Estimates, from a fitted model

For each compound: ML-estimated room-temperature thermal conductivity [W/m·K]; ML-estimated Hill shear modulus [gigapascals]; ML-estimated Debye θ [K]; ML-estimated heat of formation [eV/at.]; ML-estimated elastic modulus [GPa]
Mg$_{2}$SiSnP$_{4}$ is 9, 31.5, 384, -0.47, 83
NaP$_{3}$Si$_{2}$ is 8, 25.4, 387, -0.41, 66
ZrGaSb is 16, 55, 315, -0.70, 139
Er$_{2}$Yb$_{2}$Lu$_{2}$Sn$_{6}$O$_{21}$ is 2.3, 90, 471, -2.89, 236
TbNdO3 is 2.0, 69, 400, -3.80, 176
CrAg$_{4}$AsSe$_{5}$ is 0.28, 14.2, 163, -0.27, 37.6
LiCdAs is 4.4, 33.8, 299, -0.55, 81
KTe$_{2}$Al is 1.2, 12.3, 172, -0.96, 30.1
SrCsO$_{2}$ is 1.6, 22.5, 241, -2.10, 59
Ho$_{3}$Sc$_{2}$Y$_{3}$O$_{12}$ is 3.4, 80, 491, -3.93, 203
Si$_{2}$Ta$_{0.01}$Mo$_{0.99}$ is 31, 184, 754, -0.46, 413
MgGeP2 (I-42d) is 21, 32.8, 397, -0.41, 87
Sc2Se3 is 2.9, 33.8, 297, -1.91, 82
BaCd2GeSe4 (P31) is 0.54, 17.9, 192, -0.97, 46.8
Ho$_{0.4}$Er$_{0.6}$Se is 14, 35.6, 215, -2.04, 90
Ca$_{2}$HfTi$_{2}$O$_{8}$ is 1.9, 73, 511, -3.49, 189
PrNiSi is 6.8, 36.4, 263, -0.76, 100
Ca$_{3}$Au$_{2}$ is 29, 15.4, 183, -0.65, 40.5
Be$_{0.1}$Mg$_{0.9}$O is 15, 123, 912, -3.11, 296
TlNaS0.96Se0.04O4 is 0.9, 14.2, 246, -1.66, 35.3
Y$_{0.67}$Zr$_{0.33}$ is 12, 26.0, 248, -0.06, 66
CoClO is 6.2, 24.0, 292, -1.01, 60
Nb$_{0.06}$Cs$_{0.94}$P$_{2}$ (#14) is 0.9, 7.5, 159, -0.55, 19.0
Mg$_{2}$In$_{2}$Se$_{5}$ is 2.2, 17.3, 206, -1.00, 44.6